Estimates, from a fitted model

Columns: ML-estimated volume per atom [Å³/atom]; ML-estimated bulk modulus K [GPa]; ML-estimated melting temperature [K]; ML-estimated formation enthalpy [eV/atom]
Cu2Mg2Rb is 25.9 24 690 0.01
MnH2SC6N4 [C2/c, monoclinic] is 14.13 19 600 0.14
MnAlGe2.6Si0.4 is 15.82 100 1000 -0.16
C28H30O2W2 is 9.85 10 460 0.01
CsTeAsH8O10 [P4/n, tetragonal] is 11.92 23 630 -1.3
Re8Na36B6CrO2 is 26.9 22 830 -0.03
N3Cl5O10 is 16.45 11 260 -0.05
KV3Si2As6O25 [P-31c, trigonal] is 13.37 46 1200 -2.0
SrZnAsF [P4/nmm, tetragonal] is 19.32 62 1500 -2.0
Ba2Sm0.05Gd0.95NbV0.018O6.036 is 15.27 140 2400 -3.4
LiNd3H4O7 is 10.67 90 1300 -2.6
Rb2OsCl4O2 is 25.2 13 630 -1.4
Sr3Cr2Cl2O5 [I4/mmm, tetragonal] is 15.23 90 1700 -2.8
Cr2P2H2CaO10 is 10.08 110 1500 -2.4
AgBiGe2S6 is 22.5 35 960 -0.36
Pr5Sr2I9 is 38.6 23 1200 -1.5
Ho2CoGe4O12 is 12.74 120 1700 -2.4
Nd8MnCSe6N6 is 20.4 90 1700 -1.7
Pb2TeN2O3 is 17.80 34 860 -0.52
KInCr2H4O10 is 12.29 31 780 -1.5
Sr2Fe0.79Mn0.21TeO6 is 12.58 150 1700 -2.4
Ba5Cd2Fe4O2 is 27.2 37 980 -0.75
RbCdP3O9 is 14.82 44 1200 -2.4
CuCN5H2 is 10.68 20 520 0.29
HoNi3B2 is 11.28 190 1800 -0.52
CdH4B6P2Cl2 is 14.11 26 730 -0.30
CsSmTe2 is 40.1 28 1600 -1.6
C3HgKO3S3 is 19.53 13 540 -0.74
IrH3C2Cl2O2 is 15.26 11 460 -0.64
SbCrFe is 16.00 100 1300 -0.08
Sr5Gd8Co4O21 is 13.72 130 2100 -3.1
TbKMoH2C2O9 is 12.49 50 1000 -2.0